ML estimates (not first-principles results)

We ran ML-r²SCAN on LaMo (P3) and found that its imaginary part of the dielectric constant due to interband transitions at 2 eV is 28.0. When Na2CuPb (P63/mmc) is calculated with ML-r²SCAN, the imaginary part of the dielectric constant due to interband transitions at 2 eV is 11.8. When HfTaGaC (P-3m1) is calculated with ML-r²SCAN, the imaginary part of the dielectric constant due to interband transitions at 2 eV is 19.3. We ran ML-r²SCAN+rVV10 on Ag₂AuAs₂ (C2/m) and found that its imaginary part of the dielectric constant due to interband transitions at 2 eV is 15.4. When La3Rh2 (P4/mbm) is calculated with ML-r²SCAN, the imaginary part of the dielectric constant due to interband transitions at 2 eV is 24.6. We ran ML-r²SCAN on HfYCSe (P63mc) and found that its imaginary part of the dielectric constant due to interband transitions at 2 eV is 8.7. We ran ML-r²SCAN on Zr2AuN (Cmcm) and found that its imaginary part of the dielectric constant due to interband transitions at 2 eV is 20.9. When NbCuRuPt (F4̄3m) is calculated with ML-r²SCAN, the imaginary part of the dielectric constant due to interband transitions at 2 eV is 29.9. When Ca₂CdPt₃Zn₄ (P4̄m2) is calculated with ML-r²SCAN, the imaginary part of the dielectric constant due to interband transitions at 2 eV is 14.2. When RuAlAgPt (Pmmm) is calculated with ML-r²SCAN, the imaginary part of the dielectric constant due to interband transitions at 2 eV is 19.3. We ran ML-r²SCAN on Mg₆Al₁₂Ga₃Sn₂Hg₉Pt₃ (P4̄m2) and found that its imaginary part of the dielectric constant due to interband transitions at 2 eV is 21.2. We ran ML-r²SCAN on Sr₂Pd₅In₄ (Fmmm) and found that its imaginary part of the dielectric constant due to interband transitions at 2 eV is 10.1.